# Surrogate-model predictions for possibly hypothetical materials

## Hf5Zr5Zn4 (P-3m1)
ML-DFT (r2SCAN) results
absorptive part of the interband relative permittivity at 2 eV: 23

## Ca3Y2Cu5Pd5 (P1, #1)
ML-DFT (r2SCAN) results
absorptive part of the interband relative permittivity at 2 eV: 13

## CaMg2In9 (P4/mmm, #123)
ML-DFT (r2SCAN) results
absorptive part of the interband relative permittivity at 2 eV: 14

## SbSi2 (C2/m, #12)
ML-r2SCAN+rVV10 results
absorptive part of the interband relative permittivity at 2 eV: 9

## Au7AsSn2 (P-4m2)
ML-DFT (r2SCAN) results
absorptive part of the interband relative permittivity at 2 eV: 19

## V3In4Cu (Fmm2, #42)
ML-DFT (r2SCAN) results
absorptive part of the interband relative permittivity at 2 eV: 25

## Sc2CuIr3 (Cmmm, #65)
ML-DFT (r2SCAN) results
absorptive part of the interband relative permittivity at 2 eV: 20

## LaAl9CoNi8Pd (P6/mmm, #191)
ML-DFT (r2SCAN) results
absorptive part of the interband relative permittivity at 2 eV: 15

## IrSnAs (Pnma, #62)
ML-r2SCAN+rVV10 results
absorptive part of the interband relative permittivity at 2 eV: 12

## Mg14ZrSc3Ga3Cu4Au (Pmm2, #25)
ML-DFT (r2SCAN) results
absorptive part of the interband relative permittivity at 2 eV: 21

## Y2LaCu6 (P6/mmm, #191)
ML-DFT (r2SCAN) results
absorptive part of the interband relative permittivity at 2 eV: 7

## Sr2Fr5Si4 (Cmce, #64)
ML-DFT (r2SCAN) results
absorptive part of the interband relative permittivity at 2 eV: 7

## Zn9Ga2AgBi24Au12 (Pmmm, #47)
ML-DFT (r2SCAN) results
absorptive part of the interband relative permittivity at 2 eV: 25

## Ti8MoC6Sb2 (Cm, #8)
ML-DFT (r2SCAN) results
absorptive part of the interband relative permittivity at 2 eV: 17

## RbSr2In10Ag2 (P4/mmm, #123)
ML-DFT (r2SCAN) results
absorptive part of the interband relative permittivity at 2 eV: 18

## Ba2Si2Ni2AgPd (P6_3mc, #186)
ML-DFT (r2SCAN) results
absorptive part of the interband relative permittivity at 2 eV: 10

## Zr4ZnC2Sb (P-6m2, #187)
ML-DFT (r2SCAN) results
absorptive part of the interband relative permittivity at 2 eV: 13

## NaMgB4 (P6/mmm, #191)
ML-DFT (r2SCAN) results
absorptive part of the interband relative permittivity at 2 eV: 2.7

## Mg2RhSi (P4/mmm)
ML-DFT (r2SCAN) results
absorptive part of the interband relative permittivity at 2 eV: 14

## CaScAu (Pnma, #62)
ML-DFT (r2SCAN) results
absorptive part of the interband relative permittivity at 2 eV: 14

## TbMg2Ga2 (I4/mmm, #139)
ML-DFT (r2SCAN) results
absorptive part of the interband relative permittivity at 2 eV: 19

## Mg5Si2Bi (I4/mcm, #140)
ML-DFT (r2SCAN) results
absorptive part of the interband relative permittivity at 2 eV: 25

## Sb3Pd4Ga2 (C2/m, #12)
ML-DFT (r2SCAN) results
absorptive part of the interband relative permittivity at 2 eV: 20

## Y2ZrPt2 (P4/mbm, #127)
ML-DFT (r2SCAN) results
absorptive part of the interband relative permittivity at 2 eV: 18

## Ir2N3Ge (Fd-3m, #227)
ML-DFT (r2SCAN) results
absorptive part of the interband relative permittivity at 2 eV: 8

## Ho2ReB6 (Pbam)
ML-DFT (r2SCAN) results
absorptive part of the interband relative permittivity at 2 eV: 12

## LuIrFe (P-62m, #189)
ML-DFT (r2SCAN) results
absorptive part of the interband relative permittivity at 2 eV: 23

## Cr4C3N (R-3m, #166)
ML-DFT (r2SCAN) results
absorptive part of the interband relative permittivity at 2 eV: 27

## Sr2MgPdCu2Ga3 (Amm2, #38)
ML-DFT (r2SCAN) results
absorptive part of the interband relative permittivity at 2 eV: 13

## Cr5F6 (P6_3/m, #176)
ML-DFT (r2SCAN) results
absorptive part of the interband relative permittivity at 2 eV: 3.0

## ZnAu3Al (P-1, #2)
ML-DFT (r2SCAN) results
absorptive part of the interband relative permittivity at 2 eV: 19

## U2PaZn3Pd3 (C2/m, #12)
ML-DFT (r2SCAN) results
absorptive part of the interband relative permittivity at 2 eV: 22